Surrogate-model predictions

## silicon, Mn interstitial paired with an O_i interstitial
ML-HSE06 results
binding energy (positive if they attract) (Fermi level at the valence band's top): 0.62 eV

## HfO2 [Pca21], P on O's site next to a vacancy of O
ML-estimated HSE06 results
pair binding energy for a Fermi level at mid-gap: 1.55 eV